Estimated by a model fitted to DFT

ML-predicted r2SCAN+rVV10 predicts that the β-Co(110)/cadmium telluride (110) interface (remark: this method failed a lab check: work of separation) has a work of separation W_sep of 1.5 J m⁻².